Properties predicted by machine learning for real and hypothetical materials (not first-principles results):

We ran ML-r2SCAN on monoclinic Ba3Al2TiO8 (space group P2_1) and found that its minimum lattice thermal conductivity is 1.0 W/m·K. When orthorhombic Ca3RhGe3 (space group Cmcm) is calculated with ML-r²SCAN+rVV10, the E is 105 GPa. When C4H4BrCuO4PS (space group P21/c) is calculated with ML-r²SCAN+rVV10 shifted to the HSE06 gap, the direct absorption onset at α = 1 μm⁻¹ is 3.3 eV. When orthorhombic RbSr2SbO5 (space group Immm) (at 300 K) is calculated with ML-r2SCAN, the lattice thermal conductivity at a grain size of 100 nm is 2.6 W/m·K. When orthorhombic AgCd2GaSe4 (space group Pmn2_1) is calculated with ML-r²SCAN+rVV10, the average phonon frequency is 131 1/cm. When trigonal Mg6Zn2NiO9 (space group P-3m1) is calculated with ML-r²SCAN+U, the E is 280 GPa. When the AlAs0.875P0.125/In0.375Al0.5Ga0.125As0.875P0.125 interface, (110) orientation, at the in-plane lattice constant of GaAs is calculated with ML-HSE06 + SOC, the predicted bandgap of AlAs0.875P0.125 is 2.0 eV. We ran ML-r2SCAN on cubic Mn2Co2Re2NiRu (space group F-43m) and found that its spin polarization at the Fermi level is 37 %.